# Output of a DFT surrogate for possibly hypothetical materials (not simulated directly)

1. GdSeBr (Pmmn), Asᵢ center: an ML model of the study of a defect (r²SCAN+rVV10, against HSE06's band edges) (remark: further charges may be stable) mid-gap defect formation energy in the most favourable chemical-potential limit 2.3 eV
2. gallium sesquiselenide (Cc), Ge_Se center: an ML model of the study of a defect (r²SCAN, against HSE06's band edges) (remark: further charges may be stable) mid-gap defect formation energy in the most favourable chemical-potential limit 1.6 eV
3. Zn2GeSe4 (I-4), Se on Zn's site, in the growth that favours it most: ML-r²SCAN+rVV10 with HSE06 band edges (remark: further charges may be stable) defect formation energy at mid-gap 1.5 eV
4. HgAu₂S₂ (C2/m), As_S center, in the growth regime where the defect forms most readily: ML-r²SCAN+rVV10 with HSE06 band edges (remark: further charges may be stable) defect formation energy at mid-gap 1.1 eV
5. Dy₃CuGeSe₇ (P6₃), Ba_Dy center, in the growth regime where the defect forms most readily: ML-r²SCAN with HSE06 band edges (remark: further charges may be stable) defect formation energy at mid-gap 0.6 eV
6. Ta₂W₂O₁₁ (R3̄m), Kᵢ center: an ML model of the study of a defect (r²SCAN+rVV10, against HSE06's band edges) (remark: further charges may be stable) mid-gap defect formation energy in the most favourable chemical-potential limit -0.9 eV
7. SiAs₂Se₄ (P4₂/m), Vac_As center, in the growth regime where the defect forms most readily: ML-r²SCAN+rVV10 with HSE06 band edges (remark: further charges may be stable) defect formation energy at mid-gap 1.3 eV
8. hafnium titanate (P1̄), Cl_O center, in the growth regime where the defect forms most readily: ML-r²SCAN with HSE06 band edges (remark: further charges may be stable) defect formation energy at mid-gap 0.8 eV